Surrogate-model predictions

estimated r2SCAN+rVV10 predicts that Pnma Sb2Se3(101) on Cmc21 BaMgF4(010) has a work of separation W_sep of 0.2 J/m².

estimated r2SCAN+rVV10 predicts that K(110) on CaO(001) (rock salt structure) (remark: this method failed a lab check: a work of adhesion's change between two substrates) has a work of separation W_sep of 0.26 J/m².

estimated r2SCAN+rVV10 predicts that TaB2(0001) [P6/mmm] on a VIr3(110) [Pm-3m] substrate has a work of separation W_sep of 6.49 J/m².

estimated r2SCAN+rVV10 gives HfTe3(001) [P2_1/m] on a CuS2(100) [Pa-3] substrate a work of separation W_sep of 0.32 J/m².